Estimated by a model fitted to DFT

When the hexagonal AlB₂(0001)/cubic ScAl₃(111) interface is calculated with estimated r2SCAN+rVV10, the work of separation is 3.08 J/m². When the bct In(101)/tetragonal FePt(100) interface is calculated with estimated r2SCAN+rVV10, the work of separation is 2.95 J/m². When the cubic Ba₂MgWO₆(100)/cubic Co₃O₄(100) interface is calculated with estimated r2SCAN+rVV10, the work of separation is 2.48 J/m². When the tetragonal Ta₂Si(101)/face-centered cubic Pt(100) interface is calculated with estimated r2SCAN+rVV10, the work of separation is 5.56 J/m². We ran estimated r2SCAN+rVV10 on Pbcn V2C(010) on P213 PtAl(110) and found that its work of separation is 3.85 J/m². We ran estimated r2SCAN+rVV10 on P-4m2 HgCdTe2(100) [zincblende (110)] on P-4m2 AlInP2(112) [zincblende (110)] and found that its work of separation is 0.63 J/m². When P63/mmc AuSn(10-11) on I4/mmm WSi2(001) is calculated with estimated r2SCAN+rVV10, the work of separation is 2.14 J/m². We ran estimated r2SCAN+rVV10 on P4/nmm ZrSiSe(001) on P-43m Cu3VSe4(100) (remark: this method failed a lab check: work of separation) and found that its work of separation is 0.52 J/m². We ran estimated r2SCAN+rVV10 on the D019 Ti₃Al(202̄1)/orthorhombic IrGe(011) interface and found that its work of separation is 3.85 J/m². When the rhombohedral Bi₂Se₃(0001)/rhombohedral KYS₂(0001) interface is calculated with estimated r2SCAN+rVV10, the work of separation is 0.27 J/m². We ran estimated r2SCAN+rVV10 on the Be(0001)–N-terminated antiperovskite-type Ti₃AlN(001) interface (remark: this method has passed no lab check, and failed one on pairs that react) and found that its work of separation is 2.81 J/m². When the low-BaSi₂O₅(100)/orthorhombic InS(010) interface is calculated with estimated r2SCAN+rVV10, the work of separation is 0.27 J/m². We ran estimated r2SCAN+rVV10 on the tetragonal Ba₃In₂O₆(001)/tetragonal ZnGa₂Te₄(100) interface and found that its work of separation is 0.32 J/m². We ran estimated r2SCAN+rVV10 on the L12 ThRh₃(111)/cubic FeNi₃(111) interface and found that its work of separation is 3.77 J/m². We ran estimated r2SCAN+rVV10 on the delafossite PtCoO₂(0001)/orthorhombic perovskite BaTiO₃(100) interface (remark: this method failed a lab check: work of separation) and found that its work of separation is 2.99 J/m². When the orthorhombic Hf₃AlN(001)/orthorhombic SrZnO₂(100) interface is calculated with estimated r2SCAN+rVV10 (remark: this method failed a lab check: work of separation), the work of separation is 2.57 J/m². We ran estimated r2SCAN+rVV10 on the hexagonal La₁₀Si₈O₃(101̄0)/orthorhombic LaGaO₃(110) interface (remark: this method failed a lab check: work of separation) and found that its work of separation is 1.63 J/m². When P63/mmc RhTe(10-10) on I4/mmm Cs2HgO2(110) is calculated with estimated r2SCAN+rVV10 (remark: this method failed a lab check: work of separation), the work of separation is 0.33 J/m². When the CrSi2-type NbGe₂(101̄0)/trigonal ZrTe₂(0001) interface is calculated with estimated r2SCAN+rVV10, the work of separation is 1.07 J/m². We ran estimated r2SCAN+rVV10 on the cubic YIr₂(110)/half-Heusler YPtSb(110) interface (remark: this method failed a lab check: work of separation) and found that its work of separation is 2.86 J/m². We ran estimated r2SCAN+rVV10 on the cubic FeCo(110)/tetragonal Hf₅Te₄(110) interface and found that its work of separation is 2.25 J/m². When the orthorhombic Cr₃C₂(001)/trigonal Ta₂C(0001) interface is calculated with estimated r2SCAN+rVV10, the work of separation is 5.44 J/m². We ran estimated r2SCAN+rVV10 on Pm-3m SrMg(100) on Fm-3m LiI(100) (remark: this method failed a lab check: work of separation) and found that its work of separation is 0.46 J/m². When the TaN(112̄0) (P6̄2m)/Mn5Si3-type Y₅Si₃(101̄0) interface is calculated with estimated r2SCAN+rVV10, the work of separation is 3.11 J/m². We ran estimated r2SCAN+rVV10 on the cubic NiAl(111)/cubic BAs(111)B interface (remark: this method failed a lab check: work of separation) and found that its work of separation is 3.18 J/m². When Cmcm BaCu4S3(010) on P42/mnm ZnF2(101) is calculated with estimated r2SCAN+rVV10, the work of separation is 0.61 J/m². We ran estimated r2SCAN+rVV10 on P42/mnm RuIn3(101) on R3m BaTiO3(11-20) and found that its work of separation is 0.91 J/m². We ran estimated r2SCAN+rVV10 on the hexagonal TaSi₂(0001)/trigonal SnS₂(0001) interface (remark: this method failed a lab check: work of separation) and found that its work of separation is 1.37 J/m². We ran estimated r2SCAN+rVV10 on the cubic TiRu(100)/cubic Ir(100) interface and found that its work of separation is 6.52 J/m². We ran estimated r2SCAN+rVV10 on the TiSi₂(010) (Cmcm)/tetragonal Mo₅Si₃(100) interface and found that its work of separation is 5.09 J/m². We ran estimated r2SCAN+rVV10 on Pm-3m ScAl3(110) on Pnma Cr3C2(100) and found that its work of separation is 3.55 J/m². We ran estimated r2SCAN+rVV10 on the monoclinic Ga₂O₃(100)/trigonal BaSb₂O₆(112̄0) interface and found that its work of separation is 1.48 J/m².